ZnSrAsH in P3m1
functional: ML-DFT (r2SCAN)
me* (DOS): 0.32 m_0

Cr₄CBiSb in Cmcm
functional: ML-r²SCAN+rVV10
electronic DOS at the Fermi energy: 0.347 per eV per atom

Ti15MnGe16 in Cm
functional: ML-DFT (r2SCAN)
total density of states (TDOS) at EF: 0.397 per eV per atom

V₂InGaO₆ in Pna2₁
functional: ML-r²SCAN+U
total magnetic moment per atom: 0.001 μB/atom